These calculated values have been blurred a little, so none is exact

| Compound | Symmetry | Case | Functional | Remark | Result |
|---|---|---|---|---|---|
| cubic In2O3 | - | Mg substituting for In adjacent to one Zn atom in place of a host In atom | approximate HSE06 | - | binding energy for E_F pinned at the conduction band's bottom -0.23 eV |
| polar orthorhombic HfO2 | - | interstitial H next to interstitial O | approximate HSE06 | - | binding energy (positive if they attract) (H_i(-1) + O_i(-2) → H_i–O_i(-3)) 0.56 eV |
| 2H-WSe2 | P63/mmc | P_Se-V_Se complex | approximate HSE06 | - | equilibrium binding energy at the valence band's top 0.07 eV |
| wurtzite AlN | P63mc | B at an Al site next to Mg on the Al site | approximate HSE06 | - | reaction energy gain for B_Al(0) + Mg_Al(-1) → B_Al–Mg_Al(-1) -0.01 eV |
| bulk hexagonal BN | - | substitutional C on the B site and Si on the B sublattice side by side | approximate HSE06 | - | binding energy of the +2 complex -0.61 eV |
| β-Si3N4 | - | C on the Si site beside Al at a Si site | approximate HSE06 | the host may rearrange around Al_Si–C_Si(+1) | binding energy (positive if they attract) (Al_Si(0) + C_Si(+1) → Al_Si–C_Si(+1)) 0.44 eV |
| zinc-blende SiGe | F-43m | As on Si's site next to interstitial F, an ordered alloy | approximate HSE06 | As_Si–F_i(+2) can rearrange into a lower defect; F_i(+1) can rearrange into a lower defect; F_i can rearrange into a lower defect | binding energy (positive if they attract) (Fermi level at the valence band's top) -0.78 eV |
| rutile GeO2 | - | complex of the F_O substitutional defect and F occupying one O site at nearest-neighbour separation | approximate HSE06 | - | binding energy of the complex formed via F_O(+1) + F_O(+1) → F_O–F_O(+2) -0.64 eV |
| diamond cubic Si | - | Ge-on-Si substitution immediately neighbouring B substituting for Si | approximate HSE06 | - | complex binding energy for total charge -1 0.18 eV |
| HfZrO4 | Pc | complex of substitutional aluminum on the zirconium sublattice and a nitrogen atom occupying an oxygen site, an ordered alloy | approximate HSE06 | - | neutral complex dissociation energy 1.29 eV |
| cubic Sc2O3 | - | nearest-neighbor pair of a H_i interstitial and a N atom occupying an O site | approximate HSE06 | - | binding energy evaluated at mid-gap 1.26 eV |
| monoclinic ZrO2 | - | Si on Zr's site next to Y on Zr's site | approximate HSE06 | - | charge-conserving binding energy for Si_Zr(+1) + Y_Zr(-1) → Si_Zr–Y_Zr(0) 0.32 eV |